Estimates, from a fitted model

Columns: ML-estimated bandgap [eV]; ML-estimated point of fusion [K]; ML-estimated bulk modulus [GPa]; ML-estimated thermal conductivity [W/(m K)]
LiTe2Sc: 1.16, 1500, 35.9, 1.6
Sb0.78Bi0.22SI: 1.72, 710, 21.5, 0.72
monoclinic Ag2Te0.2S3.8SiZn (Pc): 3.04, 1200, 65, 0.45
Rb2SiW3O12: 3.59, 1300, 76, 1.5
Co0.05Mg1.95Ge: 0.70, 1300, 55, 4.2
Sn0.83Zr0.17O2: 4.14, 2100, 208, 25
Cs2TiAg2Se4: 2.02, 1200, 22.2, 0.50
Ag4.5Ba6Sn2.5S16: 2.11, 1300, 45.2, 0.60
ScAg0.8Cu0.2P2Se6: 1.51, 1000, 32.2, 2.3
Zn0.9Ga0.01P0.1Se0.99: 2.30, 1500, 60, 2.9
Na2BaO2: 4.38, 1600, 58, 3.5
Nd4S3O9: 4.16, 1700, 96, 2.6
NaYb(SbS3)2: 1.31, 1000, 35.2, 1.0
Ba3P3Cl0.92Br0.08O10: 6.90, 1600, 62, 1.7
OsSb0.94In0.06S: 0.96, 1600, 141, 6.8
Rb2Nb0.6V0.4CuS4: 2.00, 1100, 23.3, 0.9
Mg2Ga0.52Al1.48Se5: 2.89, 1300, 45.9, 2.1
NaBa2Fe2N3 (C2/c): 0.60, 1300, 57, 3.9
V2Te0.4Ru1.6O9: 1.15, 1200, 73, 3.3
EuCu2PbSe4: 1.00, 1100, 52, 0.9
P2Pd2.85Pt0.15S8: 2.07, 870, 16.7, 3.2
RbLaSiO4: 6.75, 1700, 76, 1.8
Ag2TeCl6: 2.71, 620, 20.9, 0.35
KAl3P2S10: 3.46, 980, 22.3, 1.5